Estimates from a network trained on simulations for possibly hypothetical materials (not simulated directly).

| compound | space group | functional | valence spin splitting [meV] |
|---|---|---|---|
| Na₂LiPH₆ | P1 | ML-r2SCAN+SOC | 0.04 |